ML estimates for possibly hypothetical materials (not simulated directly)

ML-HSE06 + SOC gives the Al0.125Ga0.875As0.8125Sb0.1875/Zn0.8125Mg0.1875S0.1875Se0.8125 heterojunction (substrate: Ge(110)) (remark: this method failed a lab check) a conduction band offset (Zn0.8125Mg0.1875S0.1875Se0.8125 relative to Al0.125Ga0.875As0.8125Sb0.1875) of -0.1 eV. ML-HSE06 + SOC predicts that the Zn0.0625Mg0.9375S0.875Se0.125/GaAs heterojunction (substrate: GaAs(001)) (remark: this method failed a lab check) has a conduction band offset (GaAs relative to Zn0.0625Mg0.9375S0.875Se0.125) of -0.5 eV. ML-HSE06 + SOC gives InAs0.9375P0.0625/In0.8125Ga0.1875P on InP(110) (remark: this method failed a lab check) a conduction band offset (In0.8125Ga0.1875P relative to InAs0.9375P0.0625) of 0.3 eV. ML-HSE06 + SOC gives the AlSb/In0.1875Al0.8125As0.125Sb0.875 heterojunction (substrate: GaSb(001)) (remark: this method failed a lab check) a conduction band offset (In0.1875Al0.8125As0.125Sb0.875 relative to AlSb) of 0.0 eV. ML-HSE06 + SOC predicts that the GaAs0.75Sb0.25/InP heterojunction (substrate: InP(110)) (remark: this method failed a lab check) has a conduction band offset (InP relative to GaAs0.75Sb0.25) of 0.1 eV. ML-HSE06 + SOC gives In0.9375Ga0.0625As/AlP0.875Sb0.125 on GaAs(110) (remark: this method failed a lab check) a conduction band offset (AlP0.875Sb0.125 relative to In0.9375Ga0.0625As) of 0.5 eV. ML-HSE06 + SOC predicts that the Mg0.0625Cd0.0625Zn0.875O/In0.3125Al0.1875Ga0.5N heterojunction (substrate: ZnO(0001)) (remark: this method failed a lab check) has a conduction band offset (In0.3125Al0.1875Ga0.5N relative to Mg0.0625Cd0.0625Zn0.875O) of -0.2 eV. ML-HSE06 + SOC predicts that the In0.125Al0.875N/Al0.75Ga0.25N heterojunction (substrate: GaN(0001)) (remark: this method failed a lab check) has a conduction band offset (Al0.75Ga0.25N relative to In0.125Al0.875N) of 0.3 eV.